Machine-learning estimates, not calculations

TaB₂(0001)/TiAl₃(001) stack; surrogate r2SCAN+rVV10; work of interfacial separation 5.07 J/m²
Ti₉Se₂(010)/TiSi(210) stack; surrogate r2SCAN+rVV10; work of interfacial separation 2.33 J/m²
P63/mcm Ti5Si3(0001) on Fm-3m Ir(111); surrogate r2SCAN+rVV10; work of interfacial separation 5.21 J/m²
TbMg(110)/PtSe₂(0001) stack; surrogate r2SCAN+rVV10; work of interfacial separation 1.99 J/m²
AuZn(110)/Pb(111) stack; surrogate r2SCAN+rVV10; work of interfacial separation 1.38 J/m²
cubic GaN(110)/La₂Si₂O₇(011) stack; surrogate r2SCAN+rVV10; work of interfacial separation 0.99 J/m²
SrPd₅(101̄0)/Zr(0001) stack; surrogate r2SCAN+rVV10; work of interfacial separation 4.76 J/m²
Zr₅Te₄(100)/AgCuS(010) stack; surrogate r2SCAN+rVV10 (remark: this method failed a lab check: work of separation); work of interfacial separation 1.02 J/m²
BaAg₂(011)/Pd₂Si(112̄1) stack; surrogate r2SCAN+rVV10; work of interfacial separation 1.83 J/m²
NbRh₃(110)/HfH₂(112) stack; surrogate r2SCAN+rVV10; work of interfacial separation 3.79 J/m²
YRh₂(111)/Mg₄Nb₂O₉(0001) stack; surrogate r2SCAN+rVV10 (remark: this method failed a lab check: work of separation); work of interfacial separation 2.49 J/m²
Y₃Ge₄(001)/Pt(111) stack; surrogate r2SCAN+rVV10; work of interfacial separation 3.92 J/m²
P63/mmc Mg(0001) on R-3m Bi2Te2Se(0001); surrogate r2SCAN+rVV10 (remark: this method failed a lab check: work of separation); work of interfacial separation 0.48 J/m²
P63/mcm Zr5Si3(10-10) on Cmcm ZrGe2(021); surrogate r2SCAN+rVV10; work of interfacial separation 3.12 J/m²
AlInP₂(001) [zincblende (100)]/PrOBr(001) stack; surrogate r2SCAN+rVV10; work of interfacial separation 0.44 J/m²
Cmcm Ca3VN3(010) on R-3 ZnSnF6(01-12); surrogate r2SCAN+rVV10; work of interfacial separation 1.15 J/m²
TaAs₂(201̄)/YOF(0001) stack; surrogate r2SCAN+rVV10 (remark: this method failed a lab check: work of separation); work of interfacial separation 0.33 J/m²
Ti₂GaN(0001)/Zr₃Si(100) stack; surrogate r2SCAN+rVV10; work of interfacial separation 3.6 J/m²
MoN(112̄0)/YOF(0001) stack; surrogate r2SCAN+rVV10 (remark: this method failed a lab check: work of separation); work of interfacial separation 0.72 J/m²
TiSi₂(001) [Fddd]/NaF(100) stack; surrogate r2SCAN+rVV10 (remark: this method failed a lab check: work of separation); work of interfacial separation 0.53 J/m²
W₂C(010)/MoSi₂(110) stack; surrogate r2SCAN+rVV10; work of interfacial separation 4.59 J/m²
Cd(0001) coating on FeB-structured HfSi(111); surrogate r2SCAN+rVV10 (remark: this method has passed no lab check, and failed one on pairs that react); work of separation (WoS) 1.62 J/m²
LaPt₂(110)/Bi₂GeO₅(100) stack; surrogate r2SCAN+rVV10 (remark: this method failed a lab check: work of separation); work of interfacial separation 2.28 J/m²
Mo₂B(001)/ZnSnP₂(100) stack; surrogate r2SCAN+rVV10 (remark: this method failed a lab check: work of separation); work of interfacial separation 3.29 J/m²